These calculated values have been blurred a little, so none is exact

Ar migration by the interstitial mechanism in HfO2 in Pca21 (polar orthorhombic, charge 0) was studied in approximate r2SCAN meta-GGA, where its ΔEm ([1 0 0] direction) equals 1.29 eV.